A fitted model's guesses for real and hypothetical materials

With ML-HSE, we obtain for ZnCoCrAl [F-43m] a predicted VBM–CBM gap of 0.00 eV.

With ML-HSE, we obtain for triclinic C6H18MnN4Se3O [No. 2] a predicted VBM–CBM gap of 3.24 eV.

Calculations on EuAgP4O12 [P21/c] with ML-HSE yield a predicted VBM–CBM gap of 2.26 eV.

With ML-HSE, we obtain for Y2Sc3Ti2Se6 [P-3m1] a predicted VBM–CBM gap of 0.00 eV.

With ML-HSE, we obtain for hexagonal sodium europium aluminum phosphide (Na3Eu3AlP4) [No. 186] a predicted VBM–CBM gap of 0.91 eV.

With ML-HSE, we obtain for La5BiS4 [I4/mmm] a predicted VBM–CBM gap of 0.00 eV.

With ML-HSE, we obtain for orthorhombic lead cobalt scandium oxide (Pb3Co2Sc2O8) [No. 69] a predicted VBM–CBM gap of 2.10 eV.

With ML-HSE, we obtain for trigonal sodium barium indium sulfide (NaBaInS3) [No. 164] a predicted VBM–CBM gap of 2.19 eV.

With ML-HSE, we obtain for trigonal Y2Li2GeTe2O10 [No. 143] a predicted VBM–CBM gap of 4.29 eV.

With ML-HSE, we obtain for LaReCrN [P4/nmm] a predicted VBM–CBM gap of 0.00 eV.

With ML-HSEsol, we obtain for cubic In26AgAs26Cl [No. 216] a predicted VBM–CBM gap of 0.19 eV.

Calculations on Sr3TiSb2O9 [C2] with ML-HSE yield a predicted VBM–CBM gap of 1.89 eV.

With ML-HSE, we obtain for BaGe4O6 [P213] a predicted VBM–CBM gap of 3.73 eV.

With ML-HSE, we obtain for KCaCdCl5 [R3] a predicted VBM–CBM gap of 5.34 eV.

With ML-HSE, we obtain for Na2Li5Po2H6 [Pmc21] a predicted VBM–CBM gap of 1.87 eV.

With ML-HSE06+D3, we obtain for triclinic Si2Bi4Mo2Se4O9 [No. 2] a predicted VBM–CBM gap of 1.32 eV.